crystal; space group; system; theory; remark; result
K4SrCl6; R-3c; (11-20) surface; ML-r²SCAN; -; VBM depth below vacuum 6.54 eV
a-Y0.46Ti0.3Hf0.17Si0.07Ox; -; -; ML-r2SCAN+rVV10; a learned potential made the glass; energy of formation from the elements -3.66 eV per atom
monoclinic NbVZn4 intermetallic; P2_1/m; -; ML-r²SCAN; -; ΔH_f -0.10 eV per atom
ferroelectric orthorhombic HfO2 (110)/fluorite-type UN2 (110); -; -; ML-r2SCAN+rVV10; this method failed a lab check; separation work 2.96 J/m^2
Ni4PPt3; Cmcm; -; ML-r²SCAN; -; ΔH_f -0.23 eV per atom
tetragonal AlIn7Ag3Pt21 intermetallic; P4mm; -; ML-r2SCAN, quasi-harmonic to first order; -; r2SCAN-calculated average linear thermal expansivity at room temperature 10.8 ×10⁻⁶ K⁻¹
trigonal vanadium tungsten phosphide VWP2(01-12) surface; P-3m1; -; ML-r²SCAN; -; work function Φ 4.64 eV
GdVO4; R-3m; (11-20) surface; ML-r²SCAN; -; VBM depth below vacuum 7.43 eV
amorphous SiO2–HfO2 dielectric stack incorporating a layer of Ti–La–O with cation fractions of 75% Ti and 25% La; -; -; ML-r²SCAN; "a learned potential made the glass; this method failed a lab check; the HfO2 is largely crystalline"; shift in threshold voltage -0.219 V
monoclinic potassium neptunium tin sulfide K2NpSnS4(001) surface; P2/m; from the bulk band edges; ML-r2SCAN+rVV10; -; VBM depth below vacuum 2.57 eV
amorphous zirconium hafnium barium oxynitride (Zr0.7Hf0.25Ba0.05O1.492N0.306); -; -; ML-r2SCAN+rVV10; a learned potential made the glass; density 6.53 g/cm³
ClF5; I4; -; ML-r²SCAN; -; estimated energy band gap 4.02 eV